A fitted model's guesses for real and hypothetical materials.

At the ML-HSE06 on a learned potential's paths level, O vacancy migration in Cr2P3TeO12 [Cc] (ion charge: -2, path: the easiest) shows a migration barrier of 0.83 eV.
At the ML-HSE06 on a learned potential's paths level, Ca vacancy migration in CaBiO3 [R3] (ion charge: 2, path: the easiest) shows a migration barrier of 1.59 eV.
According to ML-r²SCAN on a learned potential's paths, Mg migration by the vacancy mechanism in Mg2GeO4 [Fd-3m] (charge: 2, path: the easiest) has a migration barrier of 0.80 eV.
At the ML-r²SCAN on a learned potential's paths level, In vacancy migration in In2Sn2S7 [Fd-3m] (ion charge: 3, path: the easiest) shows a migration barrier of 1.28 eV.
At the ML-r²SCAN on a learned potential's paths level, Ni vacancy migration in NiO (nickel oxide) [P6_3mc] (ion charge: 2, path: the easiest) shows a migration barrier of 0.88 eV.
At the ML-r²SCAN on a learned potential's paths level, Ag diffusing interstitially in AgInO2 (silver indium oxide) [R-3m] (ion charge: 1, path: the easiest) shows a migration barrier of 0.01 eV.
At the ML-r²SCAN on a learned potential's paths level, Rh diffusing interstitially in V4Rh3Pt2 [C2/m] (path: the easiest) shows a migration barrier of 0.64 eV.
According to ML-r²SCAN+rVV10 on a learned potential's paths, S diffusing interstitially in Ba3Sr9ThMnTe6S9 [R-3c] (path: the easiest) has a migration barrier of 0.77 eV.
According to ML-r²SCAN on a learned potential's paths, H vacancy migration in SrB2O3(OH)2 [P2_1] (ion charge: 2, path: the easiest) has a migration barrier of 0.86 eV.
According to ML-r²SCAN on a learned potential's paths, O vacancy migration in SrYTi2O6 [Pmn2_1] (path: the easiest) has a migration barrier of 1.18 eV.
At the ML-HSE06 on a learned potential's paths level, S vacancy migration in C7H4CoO2S [C2/c] (ion charge: 2, path: the easiest) shows a migration barrier of 1.45 eV.
At the ML-HSE06 on a learned potential's paths level, N migration by the vacancy mechanism in Mg2PaN3 [C2/m] (charge: -3, path: the easiest) shows a migration barrier of 1.34 eV.
According to ML-r²SCAN on a learned potential's paths, Se vacancy migration in HfZrSe4 [P-4m2] (ion charge: -2, path: the easiest) has a migration barrier of 1.46 eV.
At the ML-r²SCAN on a learned potential's paths level, Ni migration by the vacancy mechanism in Ni2SnO4 [Imma] (charge: 2, path: the easiest) shows a migration barrier of 0.69 eV.
At the ML-r²SCAN on a learned potential's paths level, In diffusing interstitially in Ba3ScInSb4 [Pmn2_1] (ion charge: 2, path: the easiest) shows a migration barrier of 0.60 eV.
According to ML-HSE06 on a learned potential's paths, O vacancy migration in Ba2MgO3 [Immm] (ion charge: -2, path: the easiest) has a migration barrier of 0.68 eV.